compound & space group & case & method & remark & result \\
\hline
SrNi2Sb2 & P4/nmm & Ni and Sb on each other's sites, charge: 0 & ML-DFT-r2SCAN & - & formation energy of a close antisite pair 2.39 eV \\
ScZrHg$_{2}$B$_{3}$ & P$\bar{3}$m1, #164 & - & ML-DFT-r2SCAN & - & modulus of rigidity (G) 64 GPa \\
Ti$_{2}$N contact to Ge(001) & - & - & ML-DFT-r2SCAN & - & interfacial energy γ 1.09 J/m^2 \\
Mo$_{3}$RhSi$_{5}$ & P$\bar{6}$2m, #189 & - & ML-DFT-r2SCAN & - & resistivity ρ at 300 K 54 μΩ·cm \\
Al$_{0.1875}$Ga$_{0.8125}$As$_{0.3125}$P$_{0.6875}$/AlP$_{0.8125}$As$_{0.1875}$ interface, pseudomorphic on GaAs(001) & - & - & ML-HSE06 with spin–orbit coupling & this method failed a lab check & CBO (second layer relative to the first layer) -0.40 eV \\
NpOCl$_{4}$ & I4/m, #87 & - & ML-r2SCAN+rVV10 & - & m$_{e}$* 7.4 m0 \\
Zn$_{11}$Sn$_{7}$Se$_{3}$S$_{16}$ & Pmc2$_{1}$, #26 & - & ML-DFT-r2SCAN & - & total (electronic + ionic) dielectric constant 19.1 \\
a-Ge$_{51}$Te$_{36}$Se$_{13}$ & - & - & ML-r2SCAN+rVV10 & a learned potential made the glass & ΔE$_{form}$ 0.03 eV per atom \\